Machine-learning estimates, not calculations

* Fm-3m KCl(100) on R-3m CuGaO2(11-20): ML-predicted r2SCAN+rVV10 work of separation W_sep 0.4 J/m²
* P6/mmm ScB2(10-11) on Cmcm Fe3Al2Si4(001): ML-predicted r2SCAN+rVV10 work of separation W_sep 3.6 J/m²
* hexagonal Sr (0001)/rhombohedral MoB2 (10-11): ML-predicted r2SCAN+rVV10 work of separation W_sep 2.7 J/m²
* tetragonal CoPt (001)/B3 AlSb (110): ML-predicted r2SCAN+rVV10 (remark: this method failed a lab check: work of separation) work of separation W_sep 2.6 J/m²
* cubic Ba3SnO (110)/face-centered cubic Rh (110): ML-predicted r2SCAN+rVV10 work of separation W_sep 1.9 J/m²
* film of La (001) on MoB (110): ML-predicted r2SCAN+rVV10 (remark: this method has passed no lab check, and failed one on pairs that react) work of separation W_sep 2.8 J/m²
* tetragonal Nb5Se4 (100)/cubic Y2Ti2O7 (110): ML-predicted r2SCAN+rVV10 (remark: this method failed a lab check: work of separation) work of separation W_sep 1.1 J/m²
* tetragonal Mo2N (101)/monoclinic SrBi2O4 (100): ML-predicted r2SCAN+rVV10 (remark: this method failed a lab check: work of separation) work of separation W_sep 1.2 J/m²
* tetragonal AgYTe2 (100)/trigonal CaMg2N2 (0001): ML-predicted r2SCAN+rVV10 work of separation W_sep 0.4 J/m²
* 3C-Ag (110)/body-centered cubic Na (100): ML-predicted r2SCAN+rVV10 work of separation W_sep 1.3 J/m²
* hexagonal LaGa2 (0001)/L12-ordered CuAu3 (111): ML-predicted r2SCAN+rVV10 work of separation W_sep 2.7 J/m²
* B2 YbIn (100)/tetragonal Ba2CaWO6 (001): ML-predicted r2SCAN+rVV10 (remark: this method failed a lab check: work of separation) work of separation W_sep 1.7 J/m²